Sr2BeH6 [P2_1/c, no. 14] by ML-r2SCAN -> estimated direct gap E_g^dir 4.03 eV
NaFe(CO3)(OH)2 [Imma], at 300 K by ML-r2SCAN -> percent of heat-carrying phonon scattering due to four-phonon processes 20.7